Machine-learning estimates, not calculations

{"formula": "polar orthorhombic HfO2", "case": "La on Hf's site next to interstitial Be", "xc": "ML-estimated HSE06", "pair binding energy (La_Hf(0) + Be_i(+2) → La_Hf–Be_i(+2)) [eV]": 0.24}
{"formula": "4H-SiC", "case": "Be on Si's site next to interstitial N", "xc": "ML-estimated HSE06", "binding energy evaluated at the conduction band's bottom [eV]": -0.14}
{"formula": "Hf0.5Zr0.5O2 in hafnia's polar orthorhombic form, with Hf and Zr in alternate (001) planes", "case": "P on the Zr site beside substitutional As on the O sublattice", "xc": "ML-estimated HSE06", "binding energy at E_F = the conduction band's bottom [eV]": 0.69}
{"formula": "wurtzite AlN", "case": "P-on-N substitution adjacent to the C-on-N substitution", "xc": "ML-estimated HSE06", "complex binding energy for total charge +1 [eV]": 1.29}